Surrogate-model predictions for materials that may not exist (not simulated directly):

Within ML-r2SCAN shifted to the HSE06 gap, VAgBaO4 (Pnma, #62) is found to have a real refractive index (589 nm) of 2.10.
Within ML-r2SCAN shifted to the HSE06 gap with spin–orbit coupling, Sn2InBiS5 (Cmc21, #36) is found to have a real refractive index (589 nm) of 4.23.
Within ML-r2SCAN shifted to the HSE06 gap, ZnNpNaBaRbO6 (P-1, #2) is found to have a real refractive index (589 nm) of 1.91.
Ta2CaF12 (C2, #5) was studied in ML-r2SCAN+rVV10 shifted to the HSE06 gap, where its real refractive index (589 nm) equals 1.51.
Within ML-r2SCAN+rVV10 shifted to the HSE06 gap, HgTe7P5Au3I4 (Cm, #8) is found to have a real refractive index (589 nm) of 4.34.
RuCuHfY3K3S11 (P-1, #2) was studied in ML-r2SCAN+rVV10 shifted to the HSE06 gap, where its real refractive index (589 nm) equals 2.64.
ZrY2CaO6 (R3, #146) was studied in ML-r2SCAN shifted to the HSE06 gap, where its real refractive index (589 nm) equals 1.95.
K2MgSiO4 (Cmc21) was studied in ML-r2SCAN shifted to the HSE06 gap, where its real refractive index (589 nm) equals 1.58.
InAl4Li2C4N11 (C2/m, #12) was studied in ML-r2SCAN shifted to the HSE06 gap, where its real refractive index (589 nm) equals 2.01.
Within ML-r2SCAN+rVV10 shifted to the HSE06 gap, As2P2S6 (C2/m, #12) is found to have a real refractive index (589 nm) of 2.94.
YSr3B9O18 (P63/m, #176) was studied in ML-r2SCAN shifted to the HSE06 gap, where its real refractive index (589 nm) equals 1.65.
Rb4GeSn4 (I-43m, #217) was studied in ML-r2SCAN+rVV10 shifted to the HSE06 gap, where its real refractive index (589 nm) equals 3.86.